SrAu2(SO4)4 in C2/m by ML-r2SCAN (remark: without LO-TO splitting) => maximum zone-center phonon frequency (no LO-TO splitting) 1328 cm⁻¹
monoclinic Sn3Sr2O8 in C2/m by ML-r²SCANh (remark: without LO-TO splitting) => maximum zone-center phonon frequency (no LO-TO splitting) 641 cm⁻¹
orthorhombic TiRaBaSeO6 in Fmm2 by ML-r²SCANh (remark: without LO-TO splitting) => maximum zone-center phonon frequency (no LO-TO splitting) 775 cm⁻¹
tetragonal ScSi21As15P in P4_2/mnm by ML-r²SCAN+rVV10 (remark: without LO-TO splitting) => maximum zone-center phonon frequency (no LO-TO splitting) 503 cm⁻¹